Properties predicted by machine learning for materials that may not exist (not simulated directly).

The (20-21) surface plane of hexagonal vanadium ruthenium boride (VRu2B) (space group P63/mmc) was studied in ML-RPBE, where its RPBE adsorption energy of H equals -0.72 eV.